Estimates, from a fitted model

Columns: ML-estimated bulk modulus K [GPa]; ML-estimated tensile modulus [GPa]
NH4P4O6Br 18.3 27.4
FeSi(OLi)6 91 124
Mg3Fe7O15 178 195
Fe3Ge2 135 157
cobalt diboride 255 343
Al2Ge3Fe3O12 [Ia-3d] 176 209
Ce2NBa 33.0 43.0
NbZr3Fe8 163 193
Tb0.9Lu0.1MnSbO 66 86
PrH2Au2 91 80
Ti5Se8 68 98
Sn0.92Pb0.08Se2 33.0 44.7
Mo0.95W0.05 270 336
F6K2RbY 31.6 40.1
TiNbAlGe 143 203
SrBi 32.7 45.7
indium monoxide 93 77
Mg1.01Sn1.01Fe0.01Si0.9408Ge0.0392O5 137 178
Y5.95Sc0.05N5 148 234
ZrNi4N2 226 233
Ta0.75W0.25 [Im-3m] 216 212
Y5S18O28 24.8 36.7
MnGaCu2 108 114
K2SBr6 16.4 19.8
Sr0.93K0.07O2 77 93
TaCl0.1491N0.8449 250 312
C4Rh4Si 216 211
CsY2Ag3Te5 32.8 44.1
ZnRhO4 152 149
YSiO3F [P-62c] 137 161
ZnS2O6 29.4 47.6
Si5O2 79 120